# Surrogate-model predictions for materials that may not exist (not simulated directly)

ML-r2SCAN+rVV10 with HSE06 band edges gives a niobium-site vacancy in tetragonal VNbAg<sub>6</sub>Te<sub>8</sub> [P-42m, no. 111] (remark: further charges may be stable) an ε(+/0) − E<sub>v</sub> of 0.18 eV.

ML-HSE06 hybrid DFT gives interstitial oxygen in hexagonal La<sub>2</sub>Si<sub>3</sub>O<sub>9</sub> [P6<sub>3</sub>/m, no. 176] (remark: further charges may be stable) an ε(+/0) − E<sub>v</sub> of 1.00 eV.

ML-r2SCAN with HSE06 band edges predicts that interstitial O in LaNbO4 [I41/a] (remark: further charges may be stable) has an ε(+/0) − E<sub>v</sub> of 1.02 eV.

ML-r2SCAN with HSE06 band edges gives hydrogen in an interstitial position in chalcopyrite-type CuPN<sub>2</sub> (remark: further charges may be stable) an ε(+/0) − E<sub>v</sub> of 1.96 eV.

ML-r2SCAN with HSE06 band edges gives a nitrogen atom occupying an oxygen lattice site in orthorhombic RbCa<sub>4</sub>Ga<sub>3</sub>O<sub>9</sub> [Ama2, no. 40] (remark: further charges may be stable) an ε(+/0) − E<sub>v</sub> of 1.36 eV.

ML-r2SCAN+rVV10 with HSE06 band edges predicts that an oxygen-on-cadmium antisite defect in orthorhombic Cd<sub>2</sub>MgO<sub>3</sub> [Imm2, no. 44] (remark: further charges may be stable) has an ε(+/0) − E<sub>v</sub> of 0.95 eV.

ML-r2SCAN with HSE06 band edges gives S on Zn's site in ZnS [P1] (remark: further charges may be stable) an ε(+/0) − E<sub>v</sub> of 0.70 eV.

ML-HSE06 hybrid DFT gives a magnesium atom occupying a lithium lattice site in monoclinic HfLiKTe<sub>3</sub> [P2<sub>1</sub>/m, no. 11] (remark: further charges may be stable) an ε(+/0) − E<sub>v</sub> of 1.11 eV.

ML-HSE06 hybrid DFT predicts that a fluorine-on-oxygen antisite defect in monoclinic Mo<sub>8</sub>TlGd<sub>7</sub>O<sub>32</sub>F<sub>8</sub> [C2/m, no. 12] (remark: further charges may be stable) has an ε(+/0) − E<sub>v</sub> of 3.40 eV.

ML-r2SCAN with HSE06 band edges gives an aluminum-site vacancy in tetragonal Al<sub>2</sub>Ba<sub>3</sub>O<sub>6</sub> [I4/mmm, no. 139] (remark: further charges may be stable) an ε(+/0) − E<sub>v</sub> of 0.46 eV.

ML-r2SCAN+rVV10 with HSE06 band edges predicts that a fluorine-site vacancy in triclinic CsSe<sub>6</sub>F<sub>5</sub> [P-1, no. 2] (remark: further charges may be stable) has an ε(+/0) − E<sub>v</sub> of 0.98 eV.

ML-r2SCAN with HSE06 band edges predicts that Mn on Y's site in YF3 [P-3c1] (remark: further charges may be stable) has an ε(+/0) − E<sub>v</sub> of 2.97 eV.

ML-r2SCAN with HSE06 band edges gives a cesium-site vacancy in triclinic Ti<sub>3</sub>RbCs<sub>3</sub>Po<sub>7</sub> [P-1, no. 2] (remark: further charges may be stable) an ε(+/0) − E<sub>v</sub> of 0.19 eV.

ML-r2SCAN with HSE06 band edges predicts that a cobalt atom occupying a zinc lattice site in monoclinic Zn<sub>3</sub>MgO<sub>4</sub> [Cm, no. 8] (remark: further charges may be stable) has an ε(+/0) − E<sub>v</sub> of 1.37 eV.

ML-HSE06 hybrid DFT gives an arsenic atom occupying a sulfur lattice site in alpha-Tb<sub>2</sub>S<sub>3</sub> (remark: further charges may be stable; 4f levels left out) an ε(+/0) − E<sub>v</sub> of 0.72 eV.

ML-r2SCAN with HSE06 band edges predicts that a cobalt atom occupying a calcium lattice site in orthorhombic Mg<sub>2</sub>CaSb<sub>2</sub> [Pnma, no. 62] (remark: further charges may be stable) has an ε(+/0) − E<sub>v</sub> of 0.01 eV.

ML-r2SCAN with HSE06 band edges gives a palladium atom occupying a zinc lattice site in orthorhombic BeZn<sub>2</sub>O<sub>3</sub> [Imm2, no. 44] (remark: further charges may be stable) an ε(+/0) − E<sub>v</sub> of 1.40 eV.

ML-HSE06 hybrid DFT gives a fluorine-site vacancy in rhombohedral FeOF [R-3m, no. 166] (remark: further charges may be stable) an ε(+/0) − E<sub>v</sub> of 3.08 eV.

ML-HSE06 hybrid DFT predicts that O on N's site in SrAlON [Pca21] (remark: further charges may be stable) has an ε(+/0) − E<sub>v</sub> of 3.70 eV.

ML-r2SCAN with HSE06 band edges gives a tungsten atom occupying a zinc lattice site in Zn<sub>2</sub>SiO<sub>4</sub> phase II (remark: further charges may be stable) an ε(+/0) − E<sub>v</sub> of 4.31 eV.

ML-r2SCAN+rVV10 with HSE06 band edges predicts that a fluorine atom occupying a selenium lattice site in trigonal SnSe<sub>2</sub> [P-3m1, no. 164] (remark: further charges may be stable) has an ε(+/0) − E<sub>v</sub> of 1.26 eV.

ML-r2SCAN+rVV10 with HSE06 band edges gives a magnesium-on-tellurium antisite defect in orthorhombic MgCa<sub>2</sub>SrTe<sub>4</sub> [P2<sub>1</sub>2<sub>1</sub>2<sub>1</sub>, no. 19] (remark: further charges may be stable) an ε(+/0) − E<sub>v</sub> of 1.70 eV.

ML-HSE06 hybrid DFT gives an arsenic atom occupying a sulfur lattice site in cubic Na<sub>2</sub>S [Fm-3m, no. 225] (remark: further charges may be stable) an ε(+/0) − E<sub>v</sub> of 0.80 eV.

ML-DD-RSH-CAM predicts that a zirconium atom occupying a lanthanum lattice site in monoclinic Sc<sub>2</sub>La<sub>4</sub>O<sub>9</sub> [P2<sub>1</sub>/c, no. 14] (remark: further charges may be stable) has an ε(+/0) − E<sub>v</sub> of 5.86 eV.